Estimated by a model fitted to DFT

{"formula": "bulk 2H-WSe2", "case": "complex of Li on the W site and a V_W vacancy", "xc": "ML-estimated HSE06", "binding energy at E_F = mid-gap [eV]": 1.94}
{"formula": "zinc-blende GaP", "case": "Ta_Ga-Zn_Ga pair", "xc": "estimated HSE06", "energy gain upon Ta_Ga(0) + Zn_Ga(-1) → Ta_Ga–Zn_Ga(-1) [eV]": 0.09}
{"formula": "3C-SiC", "sg": "F-43m", "case": "N on C's site next to interstitial Fe", "xc": "ML-estimated HSE06", "remark": "shallow levels aren't counted", "ε(+2/+1) referenced to the valence band edge [eV]": 1.3}
{"formula": "β-Ga2O3", "sg": "C2/m", "case": "Ca atom occupying a Ga site next to the Ga vacancy", "xc": "ML-estimated HSE06", "binding energy when E_F lies at the conduction band's bottom [eV]": -0.66}